Surrogate-model predictions

[ML-estimated r2SCAN+rVV10] ZnF2(100)/rhombohedral BaTiO3(11-20) stack: work of separation W_sep = 1.84 J m⁻²